CsYP2O7 (cesium yttrium pyrophosphate) (Cmcm, no. 63) was studied in ML-r2SCAN + SOC, where its conduction-band spin splitting Δ_c equals 0.0 meV. Within ML-r2SCAN + SOC, Cu2Tl2P2S6 (C2/m, no. 12) is found to have a conduction-band spin splitting Δ_c of 0.0 meV. Within ML-r2SCAN + SOC, Ba(BH4)2 (P42nm) is found to have a conduction-band spin splitting Δ_c of 0.0 meV. Al12H10ClN3Se4 (P-1, no. 2) was studied in ML-r2SCAN + SOC, where its conduction-band spin splitting Δ_c equals 0.0 meV. Ba2TeO5 (P2_1/c, no. 14) was studied in ML-r2SCAN + SOC, where its conduction-band spin splitting Δ_c equals 0.0 meV. Within ML-r2SCAN + SOC, KScGeSe3 (P2_1/m, no. 11) is found to have a conduction-band spin splitting Δ_c of 0.0 meV. TlBr2Cl3 (C2/c, no. 15) was studied in ML-r2SCAN + SOC, where its conduction-band spin splitting Δ_c equals 0.0 meV. Within ML-r2SCAN + SOC, CsLiTiSe3 (C2/c, no. 15) is found to have a conduction-band spin splitting Δ_c of 0.0 meV. Within ML-r2SCAN + SOC, CsMnCeO6 (P-31c, no. 163) is found to have a conduction-band spin splitting Δ_c of 0.0 meV. Bi2CuSbSe5 (Cmc21) was studied in ML-r2SCAN + SOC, where its conduction-band spin splitting Δ_c equals 136.4 meV. Within ML-r2SCAN + SOC, BaCa2B12O21 (Pm, no. 6) is found to have a conduction-band spin splitting Δ_c of 0.0 meV. CuRbICl3 (P1) was studied in ML-r2SCAN + SOC, where its conduction-band spin splitting Δ_c equals 3.7 meV. Within ML-r2SCAN + SOC, FrBiSe2 (R-3m, no. 166) is found to have a conduction-band spin splitting Δ_c of 0.0 meV. NaLaSe4 (P4/nbm, no. 125) was studied in ML-r2SCAN + SOC, where its conduction-band spin splitting Δ_c equals 0.0 meV. Rb3KZn2Sn2 (Pm, no. 6) was studied in ML-r2SCAN + SOC, where its conduction-band spin splitting Δ_c equals 1.2 meV. Within ML-r2SCAN + SOC, C8H8ClP3S (P-1, no. 2) is found to have a conduction-band spin splitting Δ_c of 0.0 meV.